Estimates, from a fitted model

# ML-estimated band gap [eV]; ML-estimated coefficient of thermal conductivity [W/(m K)]; ML-estimated high-frequency dielectric constant; ML-estimated incompressibility [GPa]
Cu$_{0.05}$Na$_{0.95}$CeS$_{3}$ = 1.96, 1.36, 5.4, 42.3
SnEr2Se4 = 1.23, 1.03, 9.2, 57
K$_{2}$ZnGe$_{3}$Se$_{8}$ = 2.31, 0.81, 5.4, 20.7
RbLiI2 = 5.45, 0.75, 3.03, 13.3
ScN0.96O0.04 = 1.29, 21.0, 8.6, 223
BaLu$_{2}$Ni$_{3}$Te$_{3}$Se$_{4}$ = 0.41, 1.01, 11.8, 50
Dy$_{3}$Al$_{0.5}$Sn$_{0.05}$Si$_{0.95}$S$_{7}$ = 2.58, 1.02, 6.2, 73
Cd$_{0.96}$In$_{0.04}$Se = 1.82, 4.40, 6.2, 52
Dy$_{2}$Br$_{4}$O$_{13}$ = 5.14, 1.59, 3.27, 36.8
Cs$_{2}$AgBi$_{0.4}$Sb$_{0.6}$Br$_{6}$ = 2.14, 0.336, 4.92, 22.8
Si$_{0.34}$Ge$_{0.66}$O$_{2}$ (P3$_{2}$21) = 6.43, 6.9, 2.69, 45.2
RbLuSe2O6 = 4.93, 1.59, 2.99, 31.4
Na$_{3}$InSb$_{1.72}$P$_{0.28}$ = 0.82, 0.95, 9.3, 26.1
Sr$_{2}$Mg$_{3}$Si$_{2}$Se$_{9}$ = 3.13, 0.96, 5.3, 41.7
Rh$_{0.05}$Bi$_{0.95}$Br$_{3}$ = 2.09, 0.434, 5.4, 12.5
ZnAl$_{0.5}$Ga$_{1.5}$O$_{4}$ = 4.91, 8.2, 3.44, 199